Task: estimate the ML-r2SCAN result for Au8HfIn3 (space group R3m).
Answer: interband imaginary permittivity ε″ at 1.25 eV 53.8

Task: estimate the ML-r2SCAN result for AgAlLaY (space group P4mm).
Answer: interband imaginary permittivity ε″ at 1.25 eV 31.7

Q: What does ML-r2SCAN give for Au4Bi2CuY (space group P4/mmm)?
A: The interband imaginary permittivity ε″ at 1.25 eV is 36.9.

Task: estimate the ML-r2SCAN result for CrHfNi4 (space group F-43m).
Answer: interband imaginary permittivity ε″ at 1.25 eV 49.7

Task: estimate the ML-r2SCAN result for Dy3ZnGa3Pd6Pt3 (space group Pmma).
Answer: interband imaginary permittivity ε″ at 1.25 eV 28.3

Q: What does ML-r2SCAN give for BaFe4Ge6Ru2Sr2 (space group I4/mmm)?
A: The interband imaginary permittivity ε″ at 1.25 eV is 21.4.

Q: What does ML-r2SCAN give for ScAu3 (space group Pmmn)?
A: The interband imaginary permittivity ε″ at 1.25 eV is 22.4.

Q: What does ML-r2SCAN give for NiP2Ru (space group Pmn21)?
A: The interband imaginary permittivity ε″ at 1.25 eV is 23.5.

Q: What does ML-r2SCAN give for CoMoNbTi (space group F-43m)?
A: The interband imaginary permittivity ε″ at 1.25 eV is 46.1.

Q: What does ML-r2SCAN give for Nb7Ga3 (space group C2/m)?
A: The interband imaginary permittivity ε″ at 1.25 eV is 39.8.

Task: estimate the ML-r2SCAN+rVV10 result for Pt8ScY6 (space group Fm-3m).
Answer: interband imaginary permittivity ε″ at 1.25 eV 12.3

Task: estimate the ML-r2SCAN result for Ti3Nb2O (space group C2221).
Answer: interband imaginary permittivity ε″ at 1.25 eV 37.8

Q: What does ML-r2SCAN give for Ag28Cu2Mg4Sc3Sn4 (space group P-3m1)?
A: The interband imaginary permittivity ε″ at 1.25 eV is 31.3.

Q: What does ML-r2SCAN give for Au2In3Y3 (space group P-62m)?
A: The interband imaginary permittivity ε″ at 1.25 eV is 33.8.

Q: What does ML-r2SCAN+rVV10 give for CaRh2Sb2 (space group P42/nmc)?
A: The interband imaginary permittivity ε″ at 1.25 eV is 22.6.

Task: estimate the ML-r2SCAN result for Au6BiPd5 (space group Immm).
Answer: interband imaginary permittivity ε″ at 1.25 eV 35.0

Task: estimate the ML-r2SCAN+rVV10 result for BiPSe (space group C2/m).
Answer: interband imaginary permittivity ε″ at 1.25 eV 9.9

Q: What does ML-r2SCAN give for CuLa2NP (space group P21/m)?
A: The interband imaginary permittivity ε″ at 1.25 eV is 8.7.

Task: estimate the ML-r2SCAN result for Au11GaSr (space group C2/m).
Answer: interband imaginary permittivity ε″ at 1.25 eV 31.3

Task: estimate the ML-r2SCAN result for LaMo3Sn2 (space group C2/m).
Answer: interband imaginary permittivity ε″ at 1.25 eV 25.2

Task: estimate the ML-r2SCAN result for AgLa6Ni (space group I4/mmm).
Answer: interband imaginary permittivity ε″ at 1.25 eV 38.5

Q: What does ML-r2SCAN+rVV10 give for Ba3RhSe5 (space group P21/m)?
A: The interband imaginary permittivity ε″ at 1.25 eV is 3.31.

Q: What does ML-r2SCAN+rVV10 give for CaCdSb2 (space group I4/mmm)?
A: The interband imaginary permittivity ε″ at 1.25 eV is 5.66.

Q: What does ML-r2SCAN give for AuBe3 (space group Pmmn)?
A: The interband imaginary permittivity ε″ at 1.25 eV is 14.3.